Values estimated by a neural network for known or invented materials

crystal & symmetry & method & magnetic moment per atom [μB per atom] \\
\hline
orthorhombic Cs$_3$PO$_3$F$_2$ & Fmm2, No. 42 & ML-r2SCAN0 & 0.000 \\